Formula	Space group	Case	Theory	Remark	Result
amorphous Se0.52Ga0.24Ge0.13Si0.11	-	-	ML-HSE06	a learned potential made the glass	predicted gap without tail states 2.27 eV
Y5Ga2Co3(10-17) surface	No. 166	-	ML-r2SCAN	-	work function 3.21 eV
a-SiO2 with a V3Pd metal gate	-	-	ML-r2SCAN	a learned potential made the glass	unrelaxed work of separation 1.28 J/m²
K3CeU2O9	P3m1	-	ML-r²SCAN+U	-	formation energy -3.14 eV per atom
W4Mn	I4/m	(310) surface	ML-r2SCAN	-	surface energy 3.22 J/m²
In0.0625Al0.875Ga0.0625As/Al0.25Ga0.75Sb heterojunction, pseudomorphic on In0.5Ga0.5As(110)	-	-	ML-HSE06 + SOC	this method failed a lab check	hole barrier from the first layer into the second -1.21 eV
calcium sulfide (CaS)	No. 225	Mn replacing Ca, at the defect's most favorable μ limit	ML-r²SCAN with HSE06 band edges	further charges may be stable	formation energy with Fermi level in mid gap 0.35 eV
Co2Mo2Te2O13	No. 1	-	ML-r²SCAN+U	-	mean electron effective mass 6.1 electron masses
BaZrTeO6	No. 163	-	ML-r²SCAN+rVV10	-	predicted band gap 3.51 eV
stannite-type Ag2FeSnS4	-	-	ML-r²SCAN and PBEsol+U	-	static dielectric constant 11.2
PrTa3O9	No. 14	-	ML-HSE06	4f levels left out	predicted band gap 4.76 eV
AlGaN2(0001) with a FeAl overlayer	-	-	ML-r²SCAN with HSE06 band edges	this method failed a lab check	electron barrier 1.43 eV
Tl4P2O6·4H2O	No. 9	-	ML-r2SCAN	-	mean electron effective mass 1.07 electron masses
CuGe3P4	No. 146	-	ML-r2SCAN	-	shear modulus 41.2 GPa
ZnSe(110) with a BaCu2Se2(101) overlayer	-	-	ML-r²SCAN+rVV10	this method failed a lab check	work of separation 0.59 J/m²
amorphous B-C-N-Si (28 at.% C, 26 at.% N and 11 at.% Si, balance B, 2.586 g/cm3)	-	-	ML-r²SCAN+rVV10	a learned potential made the glass	Young's modulus 265 GPa